ML-r2SCAN gives amorphous 78.7HfO2–12ZrO2–6.6Al2O3–2.7Nb2O5 (mol%) (remark: a learned potential made the glass) a zero-frequency dielectric constant of 19.0.
ML-r2SCAN predicts that Nb0.42Mg0.33Zr0.25O1.41N0.31 glass (remark: a learned potential made the glass) has a zero-frequency dielectric constant of 22.5.
ML-r2SCAN predicts that amorphous Ge76B24 oxide (remark: a learned potential made the glass) has a zero-frequency dielectric constant of 5.15.
ML-r2SCAN gives amorphous Ca74Zr12La7Hf7 oxide (remark: a learned potential made the glass) a zero-frequency dielectric constant of 16.3.
ML-r2SCAN gives amorphous As64Ge9Se27 (remark: a learned potential made the glass) a zero-frequency dielectric constant of 13.2.
ML-r2SCAN gives amorphous 87.4TeO2–5.3Nb2O5–4.2TiO2–3.2ZrO2 (mol%) (remark: a learned potential made the glass) a zero-frequency dielectric constant of 24.6.
ML-r2SCAN predicts that amorphous Si81Zr14Al5 oxide (remark: a learned potential made the glass) has a zero-frequency dielectric constant of 4.99.
ML-r2SCAN gives amorphous Ge55P4W41 (remark: a learned potential made the glass) a zero-frequency dielectric constant of 19.8.
ML-r2SCAN gives amorphous Sn67Ca25Zr8 oxide (remark: a learned potential made the glass) a zero-frequency dielectric constant of 14.6.
ML-r2SCAN gives amorphous 55MgO–28HfO2–17GeO2 (mol%) (remark: a learned potential made the glass) a zero-frequency dielectric constant of 12.9.
ML-r2SCAN predicts that amorphous Sc46Nb44Ti10 oxide (remark: a learned potential made the glass) has a zero-frequency dielectric constant of 23.5.
ML-r2SCAN predicts that amorphous 34.2Y2O3–65.8TiO2 (mol%) (remark: a learned potential made the glass) has a zero-frequency dielectric constant of 23.0.
ML-r2SCAN predicts that amorphous 42.5Al2O3–15B2O3–25.2CaO–17.3HfO2 (mol%) (remark: a learned potential made the glass) has a zero-frequency dielectric constant of 9.2.
ML-r2SCAN predicts that amorphous 70TiO2–30MgO (mol%) (remark: a learned potential made the glass) has a zero-frequency dielectric constant of 24.4.
ML-r2SCAN gives amorphous 59.8TeO2–31.5SiO2–8.7In2O3 (mol%) (remark: a learned potential made the glass) a zero-frequency dielectric constant of 13.3.
ML-r2SCAN gives amorphous 61La2O3–39B2O3 (mol%) (remark: a learned potential made the glass) a zero-frequency dielectric constant of 18.0.
ML-r2SCAN predicts that amorphous Si76B12Al8Pd4 oxide (remark: a learned potential made the glass) has a zero-frequency dielectric constant of 4.03.
ML-r2SCAN predicts that amorphous 96.4SiO2–3.6Li2O (mol%) (remark: a learned potential made the glass) has a zero-frequency dielectric constant of 4.13.
ML-r2SCAN predicts that amorphous Ge26Te74 (remark: a learned potential made the glass) has a zero-frequency dielectric constant of 28.2.
ML-r2SCAN predicts that amorphous In0.86Ca0.14O0.415N0.677 (remark: a learned potential made the glass) has a zero-frequency dielectric constant of 18.5.
ML-r2SCAN predicts that amorphous 33.1B2O3–52.9SiO2–14P2O5 (mol%) (remark: a learned potential made the glass) has a zero-frequency dielectric constant of 3.87.
ML-r2SCAN gives amorphous In0.79Sr0.21O0.558N0.558 (remark: a learned potential made the glass) a zero-frequency dielectric constant of 17.8.
ML-r2SCAN gives amorphous 35.9Ta2O5–47.3TiO2–16.8La2O3 (mol%) (remark: a learned potential made the glass) a zero-frequency dielectric constant of 22.8.
ML-r2SCAN predicts that amorphous La42Ni30Nb28 oxide (remark: a learned potential made the glass) has a zero-frequency dielectric constant of 21.5.
ML-r2SCAN predicts that amorphous In54Cr22W12Zn12 oxide (remark: a learned potential made the glass) has a zero-frequency dielectric constant of 16.1.
ML-r2SCAN predicts that amorphous Mo55Zr45 oxide (remark: a learned potential made the glass) has a zero-frequency dielectric constant of 16.0.
ML-r2SCAN predicts that amorphous Si35H28Al30C7 (2.342 g/cc) (remark: a learned potential made the glass) has a zero-frequency dielectric constant of 15.5.
ML-r2SCAN gives amorphous Cr60Sr32Ge8 oxide (remark: a learned potential made the glass) a zero-frequency dielectric constant of 11.3.
ML-r2SCAN predicts that amorphous 47.7SnO2–13.6In2O3–22.7SiO2–15.9ZrO2 (mol%) (remark: a learned potential made the glass) has a zero-frequency dielectric constant of 13.5.
ML-r2SCAN predicts that amorphous 24.2Al2O3–42.2WO3–33.5TiO2 (mol%) (remark: a learned potential made the glass) has a zero-frequency dielectric constant of 11.4.
ML-r2SCAN predicts that amorphous 80.2TiO2–12Nb2O5–7.8La2O3 (mol%) (remark: a learned potential made the glass) has a zero-frequency dielectric constant of 29.7.
ML-r2SCAN gives amorphous W53O47 oxide (remark: a learned potential made the glass) a zero-frequency dielectric constant of 12.6.